Output of a DFT surrogate for materials that may not exist

When Fm-3m LiCl(100) on I-42d CuGaSe2(101), fit 2 is calculated with ML-r²SCAN+rVV10 with HSE06 band edges, the valence band offset of LiCl with respect to CuGaSe2 is -2.88 eV. When Sr16SiAg16Sn7 (C2/c) is calculated with ML-r2SCAN, the ΔE_f is -0.47 eV per atom. When a crystalline Ru3TaN4 gate on a-Al2O3 is calculated with ML-r2SCAN (remark: a learned potential made the glass; this method failed a lab check), the effective work function (EWF) is 4.25 eV. When lithium substituting for strontium in SrBa2O3 (Immm) (at the allowed chemical potentials that minimize its formation energy) is calculated with ML-r²SCAN with HSE06 band edges (remark: further charges may be stable), the defect formation energy at mid-gap is 0.38 eV. When the (111) facet of HfMg4Sc (P4/mmm) is calculated with ML-r2SCAN, the vacuum work function is 3.74 eV. We ran ML-r²SCAN+rVV10 with HSE06 band edges on the Ti(10-11)–ML α-In2Se3 (tetrahedral In down) interface (remark: this method failed a lab check) and found that its barrier height Φ_Bn is 0.44 eV. When Mn2Mo (Fd-3m) is calculated with ML-r2SCAN, the intrinsic resistivity at 300 K is 111 micro-ohm cm. When the (112) surface of HoOCl (Pnma) is calculated with ML-r2SCAN (remark: 4f levels left out), the valence band maximum below the vacuum level is 6.79 eV. When phosphorus substituting for selenium in ZrSe3 (P2_1/m) is calculated with ML-DD-RSH-CAM (remark: further charges may be stable), the (0/-) charge transition level above the VBM is 0.52 eV. We ran ML-r2SCAN on the (100) facet of RuZrSc3 (C2/m) and found that its specific surface energy is 1.21 J m-2. When ZnRhTa (P4/nmm) is calculated with ML-r2SCAN, the G is 69 GPa. We ran ML-r2SCAN on the (20-21) facet of Ru (P6_3/mmc) and found that its vacuum work function is 4.84 eV.